Neural-network predictions (not simulated directly)

Q: What does ML-r2SCAN, quasi-harmonic to first order give for Ba₃Hf₂O₇ (I4/mmm, #139)?
A: The mean linear thermal expansion at 300 K by r2SCAN is 8.3 10⁻⁶/K.

Task: estimate the ML-r2SCAN+rVV10 result for Fr₂RbYCl₆ (Fm3̄m, #225).
Answer: hole mass 3.4 m_e

Q: What does ML-r2SCAN+rVV10 with HSE06 band edges give for the Ca(001)–Ga₂O₃(112̄0) (corundum type) interface?
A: The electron barrier is -0.01 eV.

Task: estimate the ML-r2SCAN+rVV10 result for CsRbKI₃ (P2₁/m, #11).
Answer: mean electron effective mass 0.39 m_e

Q: What does an ML model of a dielectric-dependent hybrid + spin-orbit coupling give for Na0.5Ag0.5SbO3/KSbO3 on SrTiO3(001) (remark: this method failed a lab check)?
A: The electron barrier from the first layer into the second is -0.80 eV.

Q: What does ML-r²SCAN give for Cu₄ZnO₃ (102) (Pmmm, #47)?
A: The surface energy is 0.66 J/m2.

Task: estimate the ML-r²SCAN result for MoTa₂C₃ (011) (Immm, #71).
Answer: work function 3.64 eV

Q: What does ML-r²SCAN give for an amorphous SiO₂/HfO₂ gate stack with 10.9×10¹⁴ cations/cm² in its MoO_x dipole layer (remark: a learned potential made the glass; this method failed a lab check; the HfO2 is largely crystalline)?
A: The threshold shift is -0.245 V.